Calculated results with some random noise added

Within approximate r²SCAN, B(i) migration in 4H-carborundum [P63mc] (+1 charge state) is found to have a migration energy for two-dimensional diffusion in the (0 0 1) plane of 1.19 eV.

Within approximate HSE, C on Al's site next to Ge on Al's site in alpha-Al2O3 [R-3c] (remark: C_Al–Ge_Al(-4) can rearrange into a lower defect; C_Al–Ge_Al(-4) has rearranged away from the named sites; the host may rearrange around C_Al–Ge_Al(-4); C_Al–Ge_Al(-4) may not be converged; the host may rearrange around C_Al(-3)) is found to have a binding energy E_b for (C(Al)–Ge(Al))′′′′ from C(Al)′′′ + Ge(Al)′ (isolated defects minus complex) of 1.6 eV.